Estimated by a model fitted to DFT

We ran surrogate HSE06 on vacancy-assisted S on C sites (with V_C), q = -2 in SiC (F-43m) (3C) and found that its rate-limiting migration barrier is 4.37 eV. When S_i in charge state -2 in Y3Al5O12 (garnet) is calculated with ML-predicted r2SCAN, the energy barrier for diffusion (excluding formation) is 1.2 eV. We ran surrogate r2SCAN on interstitially diffusing Re [0] in θ-Al2O3 and found that its kinetic barrier to long-range diffusion is 0.62 eV. We ran surrogate HSE06 on Cl migration by the vacancy mechanism in AlAs (F-43m) (zinc-blende, on As's site, paired with a vacancy of As, charge +3) and found that its migration enthalpy is 2.42 eV. We ran estimated r2SCAN on the interstitial Pt atom carrying total charge +1 in ZnS (F-43m) (zinc-blende) and found that its migration barrier is 0.44 eV. When Re migration by the vacancy mechanism in ZnSe (F-43m) (zinc-blende, on Zn's site, paired with a vacancy of Zn, charge -2) is calculated with surrogate HSE06, the energy barrier for diffusion (excluding formation) is 1.65 eV. When N on O moving with a neighbouring V_O in charge state +3 in ZrO2 (P42/nmc) (tetragonal) is calculated with ML-r2SCAN, the long-range migration barrier is 0.99 eV. When Ta(i)^+3 in rutile TiO2 is calculated with ML-estimated r2SCAN, the migration energy is 1.74 eV. When Br_int(-1) in rhombohedral LiTaO3 is calculated with ML-estimated r2SCAN, the long-range migration barrier is 1.11 eV. When Br migration by the interstitial mechanism in SiO2 (P3221) (α-quartz, charge +1) is calculated with ML-r2SCAN, the hopping barrier for long-range diffusion is 0.54 eV. We ran ML-estimated HSE06 on Hf on interstitial sites in charge state +2 in YOF (rhombohedral) and found that its long-range migration barrier is 1.88 eV. When migration of interstitial Re in HfO2 (Pca21) (polar orthorhombic, charge +2) is calculated with ML-predicted HSE06, the activation energy for migration is 3.05 eV.